Fm-3m Cu(100) on F-43m InP(110) by ML-r2SCAN+rVV10 (remark: this method failed a lab check) → work of separation 1.8 J/m²
La1 Li1 Sn1 in P63mc, hexagonal by ML-r²SCAN → formation energy -0.8 eV/atom
non-crystalline Te0.68Ge0.24Sb0.08 by ML-r2SCAN+D3 (remark: a learned potential made the glass) → estimated gap without tail states 0.9 eV
Hf2 O14 Ta1 V3 in R-3, rhombohedral by ML-r2SCAN+U and HSE06 → static dielectric constant 16
CsBr·H2O in Cmcm, Cs migration by the interstitial mechanism, charge: 1, path: the easiest by ML-r2SCAN on a learned potential's paths → migration barrier 0.2 eV
amorphous LuYO3 on monolayer WSe2 by ML-r2SCAN with hybrid band edges (remark: a learned potential made the glass; this method failed a lab check) → electron barrier 2.7 eV
Au(100) contact on Bi2OS2(001) by ML-r2SCAN+rVV10 with HSE06 band edges (remark: this method failed a lab check) → electron barrier -0.2 eV
Cl6 Nb1 O4 Pr3 in P63/m, hexagonal, W_Nb by ML-HSE06 (remark: further charges may be stable; 4f levels left out) → transition level above valence band (0/-1) 4.1 eV
ZrSiSe/ML TiS3 contact by ML-r2SCAN+rVV10 → unrelaxed work of separation 0.3 J/m²
Sc5Si3 on top of Si(110), with Sn segregated at the interface by ML-r²SCAN → interface energy 0.7 J/m²
Y3Cd on amorphous Al2O3 by ML-r²SCAN (remark: a learned potential made the glass; this method failed a lab check) → effective work function 3.4 eV
CsNiGe2Sb2Te3S5 in P21/m by ML-HSE06 → formation energy -0.4 eV/atom
AlVO4 (aluminum vanadate) in P-1, triclinic by ML-r²SCAN → electronic permittivity by r2SCAN 3.6
crystalline PdGa on amorphous ZrO2 with 7 O/nm² between them by ML-r²SCAN (remark: a learned potential made the glass) → unrelaxed work of separation 3.3 J/m²
Rb2Mo2O7 (rubidium dimolybdate) in P-1, triclinic by ML-r²SCAN (remark: without LO-TO splitting) → highest zone-center phonon 956 cm-1
Cu7 La14 Te30 Yb1 in Cmm2, orthorhombic by ML-r2SCAN+rVV10 → formation energy -1.4 eV/atom
Pt2 Rh1(001) surface in Pnma, orthorhombic by an ML model of the study of adsorption in HSE06 (starting from r2SCAN's structures) → adsorption energy of O by HSE06 1.1 eV
Ru3Rh2 in R-3, (0001) surface by ML-r²SCAN → work function 5.1 eV
NbHf3Te6 in R-3 by ML-r²SCAN → plasma frequency 2.0 eV
F8 Zn2 Zr1 in I41/acd, tetragonal by ML-G0W0 with spin-orbit coupling → estimated band gap 9.7 eV
CoAl on top of Si(111), with Te segregated at the interface by ML-r²SCAN → interface energy 1.0 J/m²
Ca1 Se3 Y2(10-12) surface in P-3m1, trigonal by ML-r2SCAN+rVV10 → surface energy 0.7 J/m2
S3 Te1(001) surface in P2/m, monoclinic by ML-r2SCAN+rVV10 → ionization potential 5.5 eV
Ge1 O3 Si1 in P21/c, monoclinic by ML-HSE06 → electronic permittivity 3.1
amorphous Ta75Nb25 oxide by an ML model of a learned potential → density 5.7 g/cm³
CoGa on top of Ga2AsP(110) by ML-r²SCAN → interface energy 1.0 J/m²
CaZrS3 in Pnma, Zr on Ca's site by ML-r2SCAN+rVV10 with HSE06 band edges (remark: further charges may be stable) → transition level above valence band (+1/0) 2.0 eV
Ba3 Rh1 Se5 in P21, monoclinic by ML-r²SCAN → estimated band gap 0.0 eV
amorphous Y74In18Zn8 oxide by ML-r²SCAN (remark: a learned potential made the glass) → static dielectric constant 18
Cu3 F14 Ge1 Zn2 in C2/m, monoclinic by ML-r²SCAN → estimated band gap 1.4 eV
stack with Nb oxide between amorphous SiO2 and amorphous HfO2 by ML-r²SCAN (remark: a learned potential made the glass; this method failed a lab check; the HfO2 is largely crystalline) → threshold shift -0.24 V
Cd3 Ce3 F24 Li4 Na2 in P-6c2, hexagonal by ML-HSE06 → estimated band gap 3.8 eV